Surrogate-model predictions

Q: What does estimated HSE06 give for a Mo–Cl defect pair (MoCe–ClO) in ceria (CeO2) (Fm-3m)?
A: The complex binding energy for neutral defects (isolated defects minus complex) is 1.1 eV.

Q: What does ML-estimated r²SCAN give for Al migration by the interstitial mechanism in SiGe (F-43m) (ordered zinc-blende, charge 0)?
A: The migration barrier is 1.31 eV.

Q: What does ML-HSE06 give for a pair made of vanadium in an interstitial position and substitutional Ag in silicon (remark: shallow levels aren't counted)?
A: The (0/+1) donor level above the valence band is 0.3 eV.

Task: estimate the surrogate r²SCAN result for diffusion of Cu-site Be via Cu vacancies in copper.
Answer: migration barrier 0.75 eV

Task: estimate the ML-HSE06 result for a Cu–Co defect pair (Cu_i–Co_i) in rutile germanium dioxide (remark: shallow levels aren't counted).
Answer: (+2/+3) triple donor level below the conduction band 1.83 eV

Task: estimate the ML-predicted HSE06 result for a pair made of vanadium in an interstitial position and B incorporated on the Ga sublattice in gallium nitride.
Answer: complex binding energy for Fermi energy at the valence band edge (isolated defects minus complex) 1.43 eV

Task: estimate the ML-estimated HSE06 result for Cu on Sn's site next to Ta on Sn's site in α-SnO (P4/nmm) (remark: shallow levels aren't counted).
Answer: (0/+1) donor level above the valence band 0.05 eV

Q: What does ML-estimated HSE06 give for a Se–O defect pair (SeAs–OAs) in c-boron arsenide?
A: The complex binding energy for neutral defects (isolated defects minus complex) is 1.48 eV.

Q: What does ML-predicted HSE06 give for a Li–Ga defect pair (LiAl–GaO) in corundum (alumina) (remark: shallow levels aren't counted)?
A: The (+1/+3) transition level above the valence band is 2.13 eV.

Q: What does estimated r²SCAN give for migration of the Ni interstitial in zinc oxide (neutral)?
A: The migration barrier is 0.68 eV.

Q: What does estimated HSE06 give for a Zr–Hf defect pair (ZrSi–HfSi) in β-silicon nitride (P63/m)?
A: The complex binding energy for Hf_Si^{0} + Zr_Si^{0} → (Hf_Si-Zr_Si)^{0} (isolated defects minus complex) is 0.03 eV.

Task: estimate the surrogate r²SCAN result for migration of the Ru interstitial in zinc telluride (+2 charge state).
Answer: migration barrier 1.12 eV

Q: What does ML-estimated HSE06 give for a H–Cl defect pair (H_i–Cl_Ge) in germanium (remark: shallow levels aren't counted)?
A: The (0/+1) donor level above the valence band is 0.45 eV.

Task: estimate the ML-HSE06 result for migration of the Ge interstitial in tetragonal zirconia (neutral).
Answer: migration barrier 1.27 eV

Q: What does ML-estimated HSE06 give for a Mn–Ti defect pair (Mn_i–Ti_Ga) in monoclinic gallium oxide?
A: The complex binding energy for Ti_Ga^{+1} + Mn_i^{+1} → (Ti_Ga-Mn_i)^{+2} (isolated defects minus complex) is -0.35 eV.

Q: What does ML-predicted HSE06 give for Mg on Y's site next to Mn on Y's site in cubic Y2O3 (Ia-3)?
A: The complex binding energy for Mg_Y^{+1} + Mn_Y^{+1} → (Mg_Y-Mn_Y)^{+2} (isolated defects minus complex) is 0.48 eV.

Task: estimate the ML-estimated HSE06 result for a Sc–Ca defect pair (ScTi–CaTi) in tetragonal strontium titanate (remark: shallow levels aren't counted).
Answer: acceptor ionization energy (-1/0) 0.49 eV

Q: What does ML-predicted HSE06 give for a Sc–In defect pair (ScIn–InP) in indium phosphide?
A: The complex binding energy for In_P^{-2} + Sc_In^{0} → (In_P-Sc_In)^{-2} (isolated defects minus complex) is 0.04 eV.

Q: What does ML-HSE06 give for a pair made of F in an interstitial position and substitutional vanadium in diamond (carbon)?
A: The complex binding energy for vanadium_C^{-1} + F_i^{-1} → (vanadium_C-F_i)^{-2} (isolated defects minus complex) is 0.13 eV.

Q: What does ML-HSE06 give for a W–La defect pair (WHf–LaHf) in ferroelectric orthorhombic hafnium oxide (remark: shallow levels aren't counted)?
A: The (+1/+2) double donor level above the valence band is 0.45 eV.

Task: estimate the surrogate HSE06 result for a Zn–C defect pair (ZnIn–CIn) in bixbyite indium oxide.
Answer: complex binding energy for C_In^{+1} + Zn_In^{-1} → (C_In-Zn_In)^{0} (isolated defects minus complex) 0.76 eV

Task: estimate the estimated HSE06 result for diffusion of As-site C via As vacancies in aluminum arsenide (+2 charge state).
Answer: migration barrier 2.33 eV

Q: What does estimated HSE06 give for Sc on Ga's site next to Zr on Ga's site in zinc-blende GaAs (F-43m)?
A: The complex binding energy for Sc_Ga^{0} + Zr_Ga^{+1} → (Sc_Ga-Zr_Ga)^{+1} (isolated defects minus complex) is 0.03 eV.

Q: What does ML-r²SCAN give for migration of the Si interstitial in rhombohedral lithium tantalate (-2 charge state)?
A: The migration barrier is 1.05 eV.

Task: estimate the ML-estimated HSE06 result for a Ge–Ca defect pair (GeSi–CaSi) in alpha-quartz silica (P3221) (remark: shallow levels aren't counted).
Answer: (+1/+2) double donor level below the conduction band 7.66 eV

Q: What does surrogate HSE06 give for a Co–Mg defect pair (Co_i–Mg_Si) in 4H-silicon carbide?
A: The complex binding energy for Mg_Si^{0} + Co_i^{+2} → (Mg_Si-Co_i)^{+2} (isolated defects minus complex) is 1.29 eV.

Q: What does ML-HSE06 give for a Cu–As defect pair (Cu_i–As_Sc) in C-type scandium oxide (remark: shallow levels aren't counted)?
A: The (+3/+4) transition level above the valence band is 1.6 eV.

Task: estimate the ML-estimated HSE06 result for a vacancy–vacancy defect pair (VSi–VO) in tetragonal hafnium silicate (I41/amd) (remark: shallow levels aren't counted).
Answer: (+1/+2) double donor level above the valence band 1.51 eV

Task: estimate the estimated HSE06 result for Ti on Ga's site next to W on In's site in InGaZnO4 (P2/m) (an ordered alloy) (remark: shallow levels aren't counted).
Answer: (+3/+4) transition level above the valence band 1.83 eV

Task: estimate the ML-r²SCAN result for migration of the Zr interstitial in wurtzite beryllium oxide (+4 charge state).
Answer: migration barrier 2.63 eV

Task: estimate the surrogate HSE06 result for In on Hf's site next to Y on Hf's site in HfZrO4 (Pc) (an ordered alloy).
Answer: complex binding energy for In_Hf^{0} + Y_Hf^{0} → (In_Hf-Y_Hf)^{0} (isolated defects minus complex) 0.79 eV

Q: What does surrogate r²SCAN give for diffusion of Si-site Ag via Si vacancies in orthorhombic nickel monosilicide?
A: The migration barrier is 1.83 eV.